Read every value below as a machine-learned estimate of what the stated method would give, not as a calculation or measurement. Some random noise has been added.

With ML-estimated r2SCAN, the work of separation for the Pd(111)/spinel-type MgAl2O4(001) interface with Ti at an areal density of 9.2 nm^-2 (remark: not checked against measurements) is 1.33 J/m².
At the ML-estimated HSE06 level, the interstitial trapping energy (energy before capture minus energy after, neutral charge states throughout) for the Pd_i defect added to the C4V complex in Si is about 1.9 eV.
This section concerns Cr(110) on FeB-type TiB(210) with 5.1e14 atoms/cm² of Cl between them (remark: this method has passed no lab check, and failed one on pairs that react), whose impurity-modified work of separation in ML-estimated r2SCAN+rVV10 is 1.2 J/m2.
In ML-estimated r2SCAN+rVV10, the relaxed separation work (lower of the values for leaving the impurity on the film or on the substrate) associated with Rh(001) on CaF2(111) (fluorite structure) with 8.9 Cl atoms per square nanometre between them (remark: this method failed a lab check: a work of adhesion's change between two substrates) is 0.45 J/m2.
